{"compound": "Fm-3m ZrB12(110) on F-43m ZnS(110)", "method": "ML-r2SCAN+rVV10 with HSE06 band edges", "remark": "this method failed a lab check", "φ_Bn [eV]": 1.20}
{"compound": "tetragonal Ti₂N(110)/TiO₂(110) (P4₂/mnm) interface", "method": "ML-r2SCAN+rVV10 with HSE06 band edges", "remark": "this method failed a lab check", "φ_Bn [eV]": 0.33}
{"compound": "P42/mnm MoO2(101) on F-43m InP(110)", "method": "ML-r2SCAN+rVV10 with HSE06 band edges", "remark": "this method failed a lab check", "φ_Bn [eV]": 0.33}
{"compound": "trigonal Sc₂C(01-11)/tetragonal MgF₂(100) interface", "method": "ML-r2SCAN+rVV10 with HSE06 band edges", "remark": "this method failed a lab check", "φ_Bn [eV]": 1.81}
{"compound": "orthorhombic ScSi(001)/rock-salt LiF(100) interface", "method": "ML-r2SCAN+rVV10 with HSE06 band edges", "remark": "this method failed a lab check", "φ_Bn [eV]": 4.55}
{"compound": "cubic HfN(100)/orthorhombic YCuS₂(101) interface", "method": "ML-r2SCAN+rVV10 with HSE06 band edges", "remark": "this method failed a lab check", "φ_Bn [eV]": 0.43}
{"compound": "fcc Au(111)/hexagonal perovskite Ba₅Ta₄O₁₅(0001) interface", "method": "ML-r2SCAN+rVV10 with HSE06 band edges", "remark": "this method failed a lab check", "φ_Bn [eV]": 2.25}
{"compound": "hexagonal Mg(0001)/monoclinic HfZrO₄(102) [ferroelectric hafnia (210)] interface", "method": "ML-r2SCAN+rVV10 with HSE06 band edges", "remark": "this method failed a lab check", "φ_Bn [eV]": 1.14}
{"compound": "rutile IrO₂(100)/cubic Mg₂Sn(111) interface", "method": "ML-r2SCAN+rVV10 with HSE06 band edges", "remark": "this method failed a lab check", "φ_Bn [eV]": 0.22}
{"compound": "cubic BaMoO₃(110)/monoclinic Cu₂SnS₃(010) interface", "method": "ML-r2SCAN+rVV10 with HSE06 band edges", "remark": "this method failed a lab check", "φ_Bn [eV]": -0.10}
{"compound": "orthorhombic PtSi(100)/cubic CdF₂(110) interface", "method": "ML-r2SCAN+rVV10 with HSE06 band edges", "remark": "this method failed a lab check", "φ_Bn [eV]": 0.42}
{"compound": "orthorhombic Ru₅Si₃(010)/cubic C(111) interface", "method": "ML-r2SCAN+rVV10 with HSE06 band edges", "remark": "this method failed a lab check", "φ_Bn [eV]": 4.38}
{"compound": "I-4 Ni3P(101) on Pnma GaO2H(100)", "method": "ML-r2SCAN+rVV10 with HSE06 band edges", "remark": "this method failed a lab check", "φ_Bn [eV]": 1.07}
{"compound": "hexagonal Ti₂AlC(0001)/cubic ScAuSn(110) interface", "method": "ML-r2SCAN+rVV10 with HSE06 band edges", "remark": "this method failed a lab check", "φ_Bn [eV]": 0.23}
{"compound": "cubic MgPd(110)/tetragonal AlGaAs₂(100) [zincblende (110)] interface", "method": "ML-r2SCAN+rVV10 with HSE06 band edges", "remark": "this method failed a lab check", "φ_Bn [eV]": 0.89}
{"compound": "Pnma Pd3B(010) on R3c BiFeO3(11-20)", "method": "ML-r2SCAN+rVV10 with HSE06 band edges", "remark": "this method failed a lab check", "φ_Bn [eV]": 1.29}
{"compound": "hexagonal Tb(10-10)/rock-salt MgO(100) interface", "method": "ML-r2SCAN+rVV10 with HSE06 band edges", "remark": "this method failed a lab check; 4f levels left out", "φ_Bn [eV]": 1.89}
{"compound": "fcc Cu(100)/cubic SrN₂O₆(100) interface", "method": "ML-r2SCAN+rVV10 with HSE06 band edges", "remark": "this method failed a lab check", "φ_Bn [eV]": 0.78}
{"compound": "Fm-3m Co2MnSi(110) on Pnma Ba3GeO(010)", "method": "ML-r2SCAN+rVV10 with HSE06 band edges", "remark": "this method failed a lab check", "φ_Bn [eV]": 0.75}
{"compound": "Pm-3m SrTl(110) on C2/m Zn2V2O7(111)", "method": "ML-r2SCAN+rVV10 with HSE06 band edges", "remark": "this method failed a lab check", "φ_Bn [eV]": 0.34}
{"compound": "P63/mmc RhTe(10-10) on Fd-3m La2Hf2O7(110)", "method": "ML-r2SCAN+rVV10 with HSE06 band edges", "remark": "this method failed a lab check", "φ_Bn [eV]": 3.40}
{"compound": "cubic ZrRu(110)/rhombohedral RbErS₂(10-14) interface", "method": "ML-r2SCAN+rVV10 with HSE06 band edges", "remark": "this method failed a lab check; 4f levels left out", "φ_Bn [eV]": 0.42}
{"compound": "cubic LuRh₂(110)/orthorhombic InSbS₃(001) interface", "method": "ML-r2SCAN+rVV10 with HSE06 band edges", "remark": "this method failed a lab check", "φ_Bn [eV]": 0.49}
{"compound": "hexagonal Hf(0001)/orthorhombic Ag₂BaSnSe₄(010) interface", "method": "ML-r2SCAN+rVV10 with HSE06 band edges", "remark": "this method failed a lab check", "φ_Bn [eV]": 0.62}